ML-r2SCAN gives monoclinic La<sub>3</sub>Pd<sub>3</sub>Cu (C2/m) a lowest principal unscreened plasma frequency of 2.41 eV.
ML-r2SCAN gives rhombohedral BiGa<sub>3</sub>(SbO<sub>3</sub>)<sub>4</sub> (R32) a valence-band separation E<sub>v1</sub> − E<sub>v2</sub> of 0.149 eV.
ML-r2SCAN gives CuSc5O4 (I4/m) a R at λ = 550 nm of 53.6 %.
ML-r2SCAN predicts that rhombohedral SrNi<sub>2</sub>Pt (R-3m) has an energy width ΔE of the hyperbolic window of 0.155 eV.